Estimates from a network trained on simulations for materials that may not exist (not simulated directly).

ML-RPBE run on (11-20)-oriented Ti2Co3Ga2 surface (R-3m) finished: energy of sulfur adsorption with the revised Perdew–Burke–Ernzerhof (RPBE) functional = -2.47 eV
ML-RPBE run on (101)-oriented ScVSn surface (Pnma) finished: energy of hydrogen adsorption with the revised Perdew–Burke–Ernzerhof (RPBE) functional = -0.96 eV
ML-DFT (r2SCAN) run on Ge5BiSe2 (I4/mmm), (001) surface finished: E_ads of OH (r2SCAN) = 0.50 eV
ML-RPBE run on Sb8P3 (R-3m), (0001) surface finished: COOH adsorption energy using the revised PBE functional of Hammer, Hansen and Nørskov = 0.29 eV
an ML model of the study of adsorption in HSE06 (starting from r2SCAN's structures) run on (001)-oriented DyHfSb surface (I4/mmm) finished: DFT-HSE06 adsorption energy of atomic hydrogen = -0.26 eV
an ML model of the study of adsorption in HSE06 (starting from r2SCAN's structures) run on (331)-oriented Ti4FeNi surface (F-43m) finished: E_ads of CO (HSE06) = -3.30 eV
ML-RPBE run on (100)-oriented Ca2Ni21P6 surface (Fm-3m) finished: CO adsorption energy using the revised PBE functional of Hammer, Hansen and Nørskov = -1.84 eV
ML-BEEF-vdW, on RPBE's structures run on (11-20)-oriented Fe6Cu4Ni34Ge9 surface (R3m) finished: BEEF-vdW-computed energy of adsorption for OH = -0.50 eV
ML-DFT (r2SCAN) run on (01-12)-oriented Ta3Cr3Ni5Ru5 surface (R-3m) finished: S adsorption energy (r2SCAN) = -3.05 eV
an ML model of the study of adsorption in HSE06+D4 (starting from r2SCAN+rVV10's structures) run on (10-11)-oriented Ti2NiPtAl2 surface (P-6m2) finished: adsorption energy ΔE_S calculated with HSE06+D4 = -2.94 eV
an ML model of the study of adsorption in HSE06 (starting from r2SCAN's structures) run on (0001)-oriented ZnGa2Si2 surface (P-3m1) finished: DFT-HSE06 adsorption energy of atomic fluorine = -0.56 eV
ML-BEEF-vdW, on RPBE's structures run on (110)-oriented ZrTi2C surface (Pmmn) finished: E_ads(N) from BEEF-vdW = -3.05 eV
ML-RPBE run on (13-1)-oriented In4(P2O7)3 surface (C2) finished: energy of carbon adsorption with the revised Perdew–Burke–Ernzerhof (RPBE) functional = 4.27 eV
ML-RPBE run on (100)-oriented Mo4MnAs4 surface (I4/m) finished: energy of carbon adsorption with the revised Perdew–Burke–Ernzerhof (RPBE) functional = 2.81 eV
ML-DFT (r2SCAN) run on (101)-oriented Ni5Si2N surface (I4/mcm) finished: H adsorption energy (r2SCAN) = -0.67 eV
ML-DFT (r2SCAN) run on (100)-oriented ScNb3C4 surface (Pm-3m) finished: S adsorption energy (r2SCAN) = -1.28 eV